SnInPb2Mg4 (space group P-6m2) by ML-r2SCAN meta-GGA → imaginary part of the interband dielectric function at 2 eV 26.7